| Compound | Symmetry | Method | Remark | Result |
|---|---|---|---|---|
| Zr8Te2S | C2/m | ML-r2SCAN meta-GGA | - | interband contribution to ε_2 at 0.5 eV 65 |
| tetragonal BaNaAg2GeBS6 | I-4, tetragonal | ML-r2SCAN meta-GGA | - | conduction-band effective mass along c 0.48 m₀ |
| rhombohedral Fr4Rb3TlBr8 | R-3m, rhombohedral | ML-r²SCAN+SOC | - | CB spin splitting 0.0 meV |
| tetragonal ScZr4Co5 | P4/mmm, tetragonal | ML-r2SCAN meta-GGA | - | energy width ΔE of the hyperbolic window 0.000 eV |
| tetragonal Ca4Tl4GeS12 | P-42_1c, tetragonal | ML-r2SCAN meta-GGA | - | band-gap shift per unit pressure 15 meV/GPa |
| tetragonal PdYZn2 | P4/mmm, tetragonal | ML-r2SCAN meta-GGA | - | N(E_F) 0.488 per eV per atom |
| TbCuTe2 | R-3m | ML-r2SCAN meta-GGA | 4f moments left out | magnetization M 0.000 μB/atom |
| rhombohedral LiYMg2Cd4Te8 | R3, rhombohedral | ML-r2SCAN meta-GGA | - | polaron-renormalized electron effective mass 0.242 m₀ |